Estimates, from a fitted model

compound | ML-estimated bulk modulus [GPa]
YAs<sub>12</sub>Os<sub>4</sub> is 146
Ru<sub>3</sub>N is 286
CeP<sub>2</sub>Cu<sub>2</sub> is 96
SrCu3Mo4O12 is 194
Au3Cd0.2Bi3.8Ce3 is 75
WCu<sub>2</sub> (P6/mmm) is 206
Ge2O7Sm2 (P21/c) is 127
KVAs<sub>2</sub>O<sub>8</sub> (P2<sub>1</sub>/c) is 35.3
Al<sub>0.64</sub>As<sub>0.16</sub>Co<sub>6.32</sub>W<sub>0.88</sub> is 211
TaNb<sub>2</sub>O is 233
Dy<sub>3</sub>YP<sub>4</sub> is 95
AlFeSb is 93
Rh3SiO2 (P63/mmc) is 212
K<sub>2</sub>Li<sub>5</sub>Al<sub>13</sub>Se<sub>23</sub> is 26.2
Bi0.1S3Ge0.9Pb is 28.9
FeSi<sub>4</sub> is 144
AsI<sub>5</sub> is 9.0
NaMn<sub>2</sub>O<sub>3.47</sub>S<sub>0.53</sub> is 79
Zn<sub>1.92</sub>Hf<sub>1.0192</sub>Zr<sub>0.0208</sub>S<sub>4</sub> is 58
Nb4Co2O (Fd-3m) is 241
CsI<sub>3</sub>O<sub>8</sub> is 21.1
KGe7 (R-3m) is 54
ZnGa2H8 (I41/acd) is 11.6
Sr<sub>2</sub>VFePO<sub>3</sub> is 101